Output of a DFT surrogate for real and hypothetical materials (not simulated directly).

We ran ML-r2SCAN meta-GGA on Mo3Ni3N (Fd-3m) and found that its elastic anisotropy index Aᵁ is 0.0248.

When Y2AgCa8 (P4/mmm) is calculated with ML-r2SCAN meta-GGA, the elastic anisotropy index Aᵁ is 1.64.

When C4H8CdCl2N8 (P2_1/c) is calculated with ML-r2SCAN+rVV10, the elastic anisotropy index Aᵁ is 1.94.

When CaIn2Si2 (Cmcm) is calculated with ML-r2SCAN meta-GGA, the elastic anisotropy index Aᵁ is 0.92.

We ran ML-r2SCAN meta-GGA on Zn4Si (I4/m) and found that its elastic anisotropy index Aᵁ is 4.6.

We ran ML-r2SCAN meta-GGA on MgSiO3 (Pnma) and found that its elastic anisotropy index Aᵁ is 0.087.

We ran ML-r2SCAN+U on SrScCrSnO6 (Pc) and found that its elastic anisotropy index Aᵁ is 0.055.

We ran ML-r2SCAN meta-GGA on Ca5Si3N (P6_3/mcm) and found that its elastic anisotropy index Aᵁ is 0.189.

When Mn4Ir5Fe (P4/mmm) is calculated with ML-r2SCAN meta-GGA, the elastic anisotropy index Aᵁ is 0.58.

We ran ML-r2SCAN+rVV10 on PrCoRu (P4/nmm) and found that its elastic anisotropy index Aᵁ is 2.46.

When La6Bi3SbTe2 (C2/m) is calculated with ML-r2SCAN+rVV10, the elastic anisotropy index Aᵁ is 2.23.

When Sr3TmSi17Rh10 (Pm-3n) is calculated with ML-r2SCAN meta-GGA, the elastic anisotropy index Aᵁ is 0.159.

When ordered GeSe0.5S1.5 (P2_12_12) is calculated with ML-r2SCAN+rVV10, the elastic anisotropy index Aᵁ is 3.8.

When K2PbGeS4 (I-42m) is calculated with ML-r2SCAN meta-GGA, the elastic anisotropy index Aᵁ is 0.61.

When La3MnSe6 (P1) is calculated with ML-r2SCAN meta-GGA, the elastic anisotropy index Aᵁ is 0.58.

We ran ML-r2SCAN meta-GGA on Ca2MnIr3 (P6_3/mmc) and found that its elastic anisotropy index Aᵁ is 0.44.

We ran ML-r2SCAN meta-GGA on BaSr2Si2 (Cmcm) and found that its elastic anisotropy index Aᵁ is 0.59.

We ran ML-r2SCAN meta-GGA on KLi2AsO4 (Pmn2_1) and found that its elastic anisotropy index Aᵁ is 0.30.

When ScRuIrIn (Pmmm) is calculated with ML-r2SCAN meta-GGA, the elastic anisotropy index Aᵁ is 0.191.

We ran ML-r2SCAN meta-GGA on SrHf3Zn7Ni3Sn3 (P4/m) and found that its elastic anisotropy index Aᵁ is 0.270.

When La3CuO2S3 (Pnma) is calculated with ML-r2SCAN meta-GGA, the elastic anisotropy index Aᵁ is 0.151.

We ran ML-r2SCAN meta-GGA on InIrAs3 (I4mm) and found that its elastic anisotropy index Aᵁ is 0.90.

When DyNb7O19 (P-6c2) is calculated with ML-r2SCAN meta-GGA, the elastic anisotropy index Aᵁ is 3.9.

We ran ML-r2SCAN meta-GGA on Nb2ZnBiW2C2 (P-4m2) and found that its elastic anisotropy index Aᵁ is 2.13.

When Zr3O5(SeO3) (P1) is calculated with ML-r2SCAN meta-GGA, the elastic anisotropy index Aᵁ is 1.02.

We ran ML-r2SCAN+rVV10 on Ba3Sr2Co5Ge5 (I-43m) and found that its elastic anisotropy index Aᵁ is 0.275.

We ran ML-r2SCAN+rVV10 on Cs3PS4 (Pnma) and found that its elastic anisotropy index Aᵁ is 0.34.

When AgSrPt4S8 (I-4m2) is calculated with ML-r2SCAN meta-GGA, the elastic anisotropy index Aᵁ is 0.55.

When LaMoO4 (C2/c) is calculated with ML-r2SCAN+U, the elastic anisotropy index Aᵁ is 0.75.

We ran ML-r2SCAN meta-GGA on YCoIrB2 (P4/mbm) and found that its elastic anisotropy index Aᵁ is 0.51.

We ran ML-r2SCAN meta-GGA on CrCo4ZrGa2 (P4/mmm) and found that its elastic anisotropy index Aᵁ is 0.70.

We ran ML-r2SCAN meta-GGA on Ti3Ir5 (R-3m) and found that its elastic anisotropy index Aᵁ is 0.30.